Approximate values from a learned model for known or invented materials (not calculations):

Q: What does ML-r²SCAN+rVV10 give for a TeO$_{3}$ (01-12)/Li$_{2}$Se (110) stack (remark: this method failed a lab check)?
A: The ideal work of separation (W$_{sep}$) is 2.0 J m⁻².